Estimates, from a fitted model

compound | ML-estimated bulk modulus [GPa]
Hf$_{3.96}$C$_{0.04}$N$_{2.68}$, 226
S5Yb6, 67
Zr$_{3}$VO, 149
Ta0.51W0.49B, 339
GdTl3Cr2Sb4O15, 84
Cs$_{2.99}$Rb$_{0.01}$Sb$_{2}$Br$_{9}$, 13.1
NiH0.9F1.1, 81
Ga$_{2}$S$_{2.3}$Se$_{0.7}$, 45.6
Mn$_{2}$Sm, 67
Na$_{0.6}$K$_{0.4}$O$_{3}$, 20.4
P2S, 11.9
SrWS$_{3}$, 60
Sr$_{2}$LaCu$_{3}$O$_{7}$, 118
GdCeN$_{2}$, 150
CsMoO3F, 22.6
P63/mmc Lu0.8Y0.2, 46.0
K$_{0.92}$Li$_{0.08}$ClO$_{4}$, 20.1
Tb5AsIr4O18, 178
samarium digermanate, 139
B28Os3, 266
InTe$_{2}$, 26.5
Gd$_{2}$V$_{2}$O$_{7}$, 191
V$_{14}$AuS$_{2}$, 187
Pm$\bar{3}$m Cu$_{3}$P$_{0.245}$N$_{0.735}$O$_{0.05}$, 123
Sb$_{3}$N, 50.0
Tb$_{2}$NiO$_{4}$, 154
Pr$_{2}$Bi, 54
TaCo$_{4}$, 218
Au0.11Pd0.89Te2, 62
Pd3CeP, 115
Mn$_{2.91}$Si$_{0.04}$Ga, 93
Zr$_{1.8}$Hf$_{1.2}$N$_{4}$, 218